Estimates, from a fitted model

Columns: ML-estimated band-gap energy [electron volts]; ML-estimated modulus of rigidity [GPa]
RbEuGeS4 is 1.74 13.0
Ba2InO6Sb is 3.08 90
Br6H8HfN2 is 3.61 7.0
K2SiTe3 is 1.79 7.2
SmSi0.1C5.9N9 is 4.28 15.9
As3Ca5H is 1.41 33.6
Ga2GeSnSe6 is 1.74 16.6
Na2Mg3Ge2S8 is 3.33 19.6
CaO7P2Pd is 2.41 35.7
SnS1.81Se0.19 is 1.94 22.0
MnBi1.4Sc0.6Te4 is 0.20 19.6
orthorhombic CoGdO3 is 1.32 93
Ba0.85Cd0.15O is 3.71 35.3
Al0.5Sc0.5TlSe2 is 1.48 17.4
HgS4Yb2 is 2.12 22.7
Ag3Se1.96S0.04 is 0.68 12.9
Dy2Na2O10Ti3 is 3.40 79
CdCu2MnS4 is 1.37 21.5
P2_1/c Ca3Ti0.2Zr0.8Si2O9 is 4.66 58
Cu0.2Ag0.8EuAlTe3 is 1.58 16.0
RbCrS2 is 1.81 36.1
R-3m Ba3V0.04Cr1.96O8 is 1.05 31.4
AgHo5S8 is 2.31 32.6
Mo0.9W0.1Se2 is 1.50 34.5
HgNa2Se6Si2 is 2.41 10.9
O0.99Se0.01 is 3.48 4.85
Ba3Dy2S16Ta4 is 1.54 28.1
B0.01Ga0.99As is 1.41 47.4
GdKSe2 is 3.10 23.0
Cu2Zn0.4Cd0.6SnS4 is 1.38 26.3
ErS0.25Se0.75Cl is 2.94 19.4
Gd0.75Dy0.25ClO is 5.45 43.0